Learned estimates of DFT results for known or invented materials (not calculations)

ML-DFT (r2SCAN) run on Zr3Mn2CuO9 in P3m1, no. 156 finished: shear modulus μ = 51 GPa
ML-r2SCAN+rVV10 with HSE06 band edges run on YOF (0001) with a Fe (110) overlayer finished: n-type Schottky barrier height = 2.7 eV
ML-r2SCAN+rVV10 run on N-terminated tungsten carbide-type TaN (0001) with a Pt (111) overlayer (remark: this method failed a lab check) finished: W_sep = 2.6 J/m²
ML-DFT (r2SCAN) run on IrO2 on top of ZnO (0001) finished: γ_int = 1.2 J/m²
ML-DFT (r2SCAN) run on La8As3PS4 in R-3m, no. 166 finished: shear modulus μ = 45 GPa
ML-DFT (r2SCAN) run on ScAl7O12 in Pccm, no. 49, (121) surface plane, from the bulk band edges finished: ionization energy = 7.8 eV
ML-DFT (r2SCAN) run on V5GaSiPd3 in P4/mmm, no. 123 finished: shear modulus μ = 68 GPa
ML-DFT (r2SCAN) run on GaAsSe4 in P-421m, (100) surface finished: ionization energy = 5.8 eV
an ML model of a dielectric-dependent hybrid + spin-orbit coupling run on PbHfxGe1−xO3 (x = 0.75)/SrZrO3 heterojunction grown on LaGa0.5Y0.5O3(001) (remark: this method failed a lab check) finished: conduction band offset Ec(SrZrO3) − Ec(PbHf0.75Ge0.25O3) = 1.5 eV
ML-DFT (r2SCAN) run on Si3BP5 in P21, (001) surface finished: ionization energy = 5.4 eV
ML-DFT (r2SCAN) run on Cu2ZnC6As in P-6m2, no. 187, (0001) surface plane finished: E_surf = 0.1 J/m²
ML-r2SCAN+rVV10 run on Co-terminated CoSi (111) with a V (110) overlayer (remark: this method failed a lab check) finished: W_sep = 4.8 J/m²
ML-hybrid DFT (HSE06) run on K2ThBrCl5 in I4mm, no. 107 finished: predicted E_gap = 5.8 eV
ML-DFT (r2SCAN) run on calcium selenate in Imma, no. 74 finished: B0 = 61 GPa
ML-DFT (r2SCAN) run on Tl4TiO4 in I4_1/a, no. 88 finished: B0 = 19 GPa
ML-DFT (r2SCAN) run on Ta in Im-3m, dilute Al solute finished: solution enthalpy referenced to the pure solute element = -0.4 eV